Predictions of a model fitted to DFT for materials that may not exist (not first-principles results):

Crystal & Symmetry & Case & Functional & Remark & (0/-) level relative to the valence band maximum [eV] \\
\hline
Rb2WO4 & C2/m & Y_W & ML-DFT-HSE06 & further charges may be stable & 3.13 \\
ordered Mg0.25Hg0.25Cd0.5S & I-42m & Li_Hg & ML-r²SCAN+rVV10 with HSE06 band edges & further charges may be stable & 0.32 \\
KH4F5 & I4_1/a & V_K & ML-DFT-HSE06 & further charges may be stable & 2.08 \\
CaMgP2O7 & P-1 & Li_Ca & ML-DFT-HSE06 & further charges may be stable & 0.82 \\
SiS & P-6m2 & As_S & ML-r²SCAN+rVV10 with HSE06 band edges & further charges may be stable & 0.53 \\
SrBeO2 & P2_12_12_1 & K_Sr & ML-r²SCAN with HSE06 band edges & further charges may be stable & 1.19 \\
BaS3 & P-42_1m & F_S & ML-r²SCAN+rVV10 with HSE06 band edges & further charges may be stable & 0.85 \\
Ge2ON2 & Cmc21 & Al on Ge's site & ML-r²SCAN with HSE06 band edges & further charges may be stable & 1.38 \\
Th3Ni3As4 & I-43d & interstitial Th & ML-DFT-HSE06 & further charges may be stable & 1.19 \\
ordered MgSiAs0.5P1.5 & C2 & C_P & ML-r²SCAN with HSE06 band edges & further charges may be stable & 0.22 \\
ordered Na0.5Li0.5BaBr3 & P2_1/c & Li_Br & ML-r²SCAN+rVV10 with HSE06 band edges & further charges may be stable & 4.83 \\
BiSnSbO6 & P-31c & N on O's site & ML-DFT-HSE06 & further charges may be stable & 1.12 \\
Sm3ZnAlS7 & P6_3 & Al_Zn & ML-r²SCAN with HSE06 band edges & further charges may be stable; 4f levels left out & 2.56 \\
ordered Zr0.5Hf0.5O2 & P2/c & Al_Hf & ML-r²SCAN with HSE06 band edges & further charges may be stable & 1.10 \\
Ca9Sn3O & P4/mmm & interstitial O & ML-r²SCAN with HSE06 band edges & further charges may be stable & 0.25 \\
Ni3TaTe4 & P-43m & Sm on Ni's site & ML-r²SCAN+rVV10 with HSE06 band edges & further charges may be stable; 4f levels left out & 1.09 \\
AgAlSe2 & P-3m1 & Mg on Al's site & ML-DFT-HSE06 & further charges may be stable & 0.02 \\
Y11Sc3WO24 & P-1 & Y_i & ML-r²SCAN with HSE06 band edges & further charges may be stable & 4.35 \\
GaCl3 & P6_3/m & Se_Cl & ML-DFT-HSE06 & further charges may be stable & 2.99 \\
BaGa2Si2O8 & C2/c & B on O's site & ML-DD-RSH-CAM & further charges may be stable & 6.30 \\
ordered GeSe0.5S0.5 & Pm & B_Ge & ML-DFT-HSE06 & further charges may be stable & 0.12 \\
BeSnAs2 & I-42d & V_Be & ML-DFT-HSE06 & further charges may be stable & 0.30 \\
Cs3InSb2 & C2/m & Sr on Cs's site & ML-r²SCAN with HSE06 band edges & further charges may be stable & 1.19 \\
SrAgP & P6_3/mmc & C_P & ML-r²SCAN with HSE06 band edges & further charges may be stable & 0.00 \\
HBO2 & C2 & O_i & ML-r²SCAN with HSE06 band edges & further charges may be stable & 3.99 \\
Nb2Se9 & P-1 & Sb_Se & ML-DD-RSH-CAM & further charges may be stable & 0.78 \\
Ba2ZnC6O6N6 & R-3 & Co_Zn & ML-r²SCAN with HSE06 band edges & further charges may be stable & 4.93 \\
Sr7Zr(BO3)6 & R-3 & Be_B & ML-DFT-HSE06 & further charges may be stable & 1.25 \\
Ga5Sb3S3 & Pmm2 & Sb_i & ML-r²SCAN with HSE06 band edges & further charges may be stable & 0.58 \\
Al$_{2}$GaB$_{2}$Au$_{3}$N$_{8}$ & C2/c, #15 & nitrogen-on-gold antisite defect & ML-DFT-HSE06 & further charges may be stable & 1.44 \\
ordered CuInTe1.5S0.5 & C2 & V_S & ML-DD-RSH-CAM & further charges may be stable & 1.15 \\
ordered In0.5Al0.5As & R3m & C_As & ML-r²SCAN+rVV10 with HSE06 band edges & further charges may be stable & 0.04 \\